formula & method & remark & work of separation [J/m²] \\
\hline
bilayer Pt2SnTe2 & ML-r2SCAN+rVV10 & this method failed a lab check & 0.56 \\
2L-CuCN2H3 & ML-r2SCAN+rVV10 & this method failed a lab check & 0.35 \\